Surrogate-model predictions

formula, theory, remark, work of separation [J/m²]
P4/mmm CuAu(110) on P42/mnm RuO2(110), ML-r²SCAN+rVV10, -, 1.59
vanadium diboride (10-12) [P6/mmm]/zinc chromite (100) [Fd-3m] interface, ML-r²SCAN+rVV10, this method failed a lab check: work of separation, 3.69
yttrium dihydride (111) [Fm-3m]/zirconium carbide (100) [Fm-3m] interface, ML-r²SCAN+rVV10, -, 2.04
lanthanum (001) deposited on rock salt-structured magnesium oxide (001), ML-r²SCAN+rVV10, this method failed a lab check: a work of adhesion's change between two substrates, 0.47